The numbers that follow are not calculations or measurements: all are machine-learned estimates of what the specified method would give. Some random noise has been added.

Next is an overlayer of Pt(001) on Hf-terminated SrHfO3(010) (orthorhombic perovskite structure) with 0.78 ML of carbon at the buried interface (remark: this method failed a lab check: a work of adhesion's change between two substrates), where estimated r²SCAN+rVV10 puts the relaxed work of separation (cost per unit area of detaching the film, with the impurity on the more favourable face) at about 1.8 J/m^2.
In this work, the relaxed interfacial work of separation for MoN(0001) (δ-MoN structure) covered first with 0.67 ML of manganese and then with Sn(100) (remark: this method has passed no lab check, and failed one on pairs that react) at the estimated r²SCAN+rVV10 level is 2.22 J/m^2.
Here the relaxed adhesion energy (work per area to split the interface, minimized over which surface keeps the impurity) for Cu(111) deposited over 9.0e14 chlorine atoms per square centimetre on ZrC(001) (rock salt structure) (remark: not checked against measurements) is given by estimated DFT (r2SCAN) as 0.88 J/m^2.
The estimated hybrid DFT (HSE06) functional places the total cluster binding energy for a vacancy decorated with three Sb and one Al on adjacent substitutional sites in diamond-cubic Ge (remark: all defects neutral) at about 5.0 eV.
We report the estimated DFT (r2SCAN) relaxed work of separation for a layer of NiAl(110) on a substrate of TaN(11-20) (ε-TaN structure) with carbon at a dose of 8.6e14 cm^-2 sandwiched between them (remark: not checked against measurements) as 0.9 J/m^2.
For the interfacial work of separation (both surfaces relaxed, impurity retained by the one that binds it more strongly) of the interface between Pt(111) and LiCl(110) (rock salt structure) containing 1.1e15 nitrogen atoms per square centimetre (remark: this method failed a lab check: a work of adhesion's change between two substrates), estimated r²SCAN+rVV10 yields about 0.2 J/m^2.
For the bulk-to-interface segregation energy of interstitial nitrogen where HfGe meets Si(110) (remark: an idealized interface), estimated DFT (r2SCAN) yields -2.28 eV.
The estimated DFT (r2SCAN) result for the work of separation of Sb(0001)/TiSi(210) (FeB structure) with 11.0 atoms/nm² of nitrogen between film and substrate (remark: not checked against measurements) is 0.17 J/m^2.
Next is Nb on Si's site next to interstitial vanadium in diamond cubic Si (Fd-3m), where estimated hybrid DFT (HSE06) puts the binding energy of the complex (neutral pair from neutral constituents, isolated defects minus complex) at 1.6 eV.
